The numbers that follow are not calculations or measurements: all are machine-learned estimates of what the specified method would give. Some random noise has been added.

For a single W interstitial sitting between the Ti2In5 film and the SiGe(001) surface (remark: an idealized interface), the ML-estimated r2SCAN interfacial segregation energy is -1.7 eV.
ML-estimated r2SCAN | substitutional As at an interface site in the Hf (hcp)/Ge(110) stack (remark: an idealized interface) | interfacial segregation energy | about -1.7 eV
With exchange and correlation described by ML-estimated r2SCAN, the relaxed work of separation (cost per unit area of detaching the film, with the impurity on the more favourable face) for Mo(110) in contact with X1 oxyorthosilicate-type La2SiO5(-101) across an interface containing H at a coverage of 0.62 ML (remark: not checked against measurements) is 0.5 J/m2.
The binding energy (energy released when two neutral defects form a neutral pair) that ML-estimated HSE06 assigns to the first-neighbour pair formed by the W_Ga substitutional defect and Mn at an interstitial site in crystalline InGaZnO4, with Ga and Zn ordered in rows is 0.5 eV.
Checked the ML-estimated HSE06 incremental binding energy (separate cluster and interstitial minus the combined complex, all neutral) for a single Zn interstitial held at the B4V cluster in germanium and got 4.1 eV.
The ML-estimated r2SCAN+rVV10 prediction for the relaxed adhesion energy (work per area to split the interface, minimized over which surface keeps the impurity) of the Nb(110)/La2O3(0001) (A-type sesquioxide structure) interface with 4.3 atoms of S per square nanometre (remark: this method failed a lab check: a work of adhesion's change between two substrates) is 1.5 J/m2.
For a system consisting of the Hf interstitial attached to the C4V complex in Si (Fd-3m), the ML-estimated HSE06 interstitial trapping energy (energy before capture minus energy after, neutral charge states throughout) is 5.9 eV.
Going by ML-estimated HSE06, the pair binding energy for the Ag_i defect adjacent to Co at an interstitial site in Si (Fd-3m) (remark: all defects neutral) should be 1.06 eV.
Note that the ML-estimated r2SCAN best-site segregation energy for an extra Ru atom between lattice sites at an interface site in the Au2Ga/Ge(001) stack (remark: an idealized interface) is -2.23 eV.
The ML-estimated r2SCAN prediction for the work of adhesion (energy per area to part the interface into relaxed surfaces, leaving the impurity where the energy is lower) of a film of In(101) on Al-ended 211 MAX-type Ta2AlC(0001) with 8.2e14 H atoms per square centimetre at the interface (remark: not checked against measurements) is about 0.7 J/m².
Next is S at a site normally held by Ge placed at the Gd3Si5-on-Ge(111) interface (remark: an idealized interface), where ML-estimated r2SCAN puts the dopant segregation energy at about -3.8 eV.
For a system consisting of the TiN(001)/RuSi(110) (caesium chloride structure) boundary decorated with Cl impurities at 5.6e14 cm⁻² (remark: not checked against measurements), the ML-estimated r2SCAN separation energy per unit area (after relaxation, impurity kept on the side that minimizes the energy) is about 0.5 J/m2.
The ML-estimated HSE06 data give the pair dissociation energy (energy needed to split the neutral pair into isolated neutral defects) for a complex of Zn at a site normally held by Si and substitutional Sc on the Ge site at nearest-neighbour separation in SiGe, ordered as zinc blende (the real alloy is random) as 1.4 eV.
For one F atom in an interstitial position immediately neighbouring H at a site normally held by P in zinc-blende GaP, the pair binding strength (energy by which the neutral pair lies below its separate neutral constituents) at the ML-estimated HSE06 level of theory is 2.9 eV.
We report the ML-estimated HSE06 complex binding energy (sum of the two neutral formation energies minus that of the neutral pair) for a vacancy left by a missing N atom as a nearest neighbour of the Au_i defect in Si3N4 (P63/m) as 4.5 eV.
